{"compound": "Ba2Ir2InAu3", "space_group": "Cm", "method": "ML-r²SCAN", "transverse sound speed [km/s]": 1.46}
{"compound": "Ca2PtCu", "space_group": "P2_1/m, monoclinic", "method": "ML-r²SCAN", "transverse sound speed [km/s]": 2.11}
{"compound": "Mg3AlGa5Se10", "space_group": "P2_1, monoclinic", "method": "ML-r²SCAN+rVV10", "transverse sound speed [km/s]": 2.08}
{"compound": "Al2Se4O11", "space_group": "P21/c", "method": "ML-r²SCAN", "transverse sound speed [km/s]": 3.16}
{"compound": "La24Cu7MnO48", "space_group": "C2/m, monoclinic", "method": "ML-r²SCAN+U", "transverse sound speed [km/s]": 2.96}
{"compound": "YThSi2", "space_group": "Cmcm, orthorhombic", "method": "ML-r²SCAN", "transverse sound speed [km/s]": 2.98}
{"compound": "Mg2CdO3", "space_group": "Cc", "method": "ML-r²SCAN+rVV10", "transverse sound speed [km/s]": 2.92}
{"compound": "Y3Be4Bi4", "space_group": "Immm", "method": "ML-r²SCAN", "transverse sound speed [km/s]": 2.04}
{"compound": "Ga2MgSn2", "space_group": "P4/mbm", "method": "ML-r²SCAN", "transverse sound speed [km/s]": 1.26}
{"compound": "Mg3V2Fe2F22", "space_group": "Pm", "method": "ML-r²SCAN+U", "transverse sound speed [km/s]": 2.85}
{"compound": "NbV2B", "space_group": "Cmcm", "method": "ML-r²SCAN", "transverse sound speed [km/s]": 4.33}
{"compound": "BaMnMo2S8", "space_group": "R-3, rhombohedral", "method": "ML-r²SCAN+U", "transverse sound speed [km/s]": 2.19}
{"compound": "TiSc5N6", "space_group": "C2/m", "method": "ML-r²SCAN", "transverse sound speed [km/s]": 6.28}
{"compound": "PtAu3", "space_group": "I4/mmm, tetragonal", "method": "ML-r²SCAN", "transverse sound speed [km/s]": 1.22}
{"compound": "Ca2PdGa6", "space_group": "P-3m1, trigonal", "method": "ML-r²SCAN", "transverse sound speed [km/s]": 2.13}
{"compound": "SnGe3Te4", "space_group": "R3m", "method": "ML-r²SCAN+rVV10", "transverse sound speed [km/s]": 2.00}